Output of a DFT surrogate for real and hypothetical materials.

With an ML model of a dielectric-dependent hybrid+SOC, we obtain for β-Al0.25In0.25Ga1.5O3/β-In0.25Ga1.75O3 on β-Al0.5Ga1.5O3(010) (remark: this method failed a lab check) a valence band step from β-In0.25Ga1.75O3 to β-Al0.25In0.25Ga1.5O3 of 0.0 eV.
Calculations on the SrZr0.5Ti0.5O3/PbSnO3 interface, pseudomorphic on SrZr0.5Sn0.5O3(001) with an ML model of a dielectric-dependent hybrid+SOC (remark: this method failed a lab check) yield a valence band step from PbSnO3 to SrZr0.5Ti0.5O3 of -0.7 eV.
With an ML model of a dielectric-dependent hybrid+SOC, we obtain for the SrSn0.75Ti0.25O3/KNbO3 interface, pseudomorphic on La0.5Y0.5Sc0.75Lu0.25O3(001) (remark: this method failed a lab check) a valence band step from KNbO3 to SrSn0.75Ti0.25O3 of -0.5 eV.
With an ML model of a dielectric-dependent hybrid+SOC, we obtain for the La0.5Bi0.5InO3/BiAl0.75Sc0.25O3 interface, pseudomorphic on BiAl0.75Sc0.25O3(001) (remark: this method failed a lab check) a valence band step from BiAl0.75Sc0.25O3 to La0.5Bi0.5InO3 of 0.1 eV.
Calculations on the LaInO3/CaSnO3 interface, pseudomorphic on KNbO3(001) with an ML model of a dielectric-dependent hybrid+SOC (remark: this method failed a lab check) yield a valence band step from CaSnO3 to LaInO3 of 1.0 eV.
Calculations on the LaInO3/Ba0.5Sr0.5HfO3 interface, pseudomorphic on Ba0.5Pb0.5Zr0.5Sn0.5O3(001) with an ML model of a dielectric-dependent hybrid+SOC (remark: this method failed a lab check) yield a valence band step from Ba0.5Sr0.5HfO3 to LaInO3 of 0.5 eV.
Calculations on the NaNbO3/Sr0.5Pb0.5Zr0.25Ti0.75O3 interface, pseudomorphic on SrTiO3(001) with an ML model of a dielectric-dependent hybrid+SOC (remark: this method failed a lab check) yield a valence band step from Sr0.5Pb0.5Zr0.25Ti0.75O3 to NaNbO3 of -1.2 eV.
With an ML model of a dielectric-dependent hybrid+SOC, we obtain for the Sr0.5Pb0.5SnO3/BaZr0.5Ti0.5O3 interface, pseudomorphic on LSAT(001) (remark: this method failed a lab check) a valence band step from BaZr0.5Ti0.5O3 to Sr0.5Pb0.5SnO3 of 0.8 eV.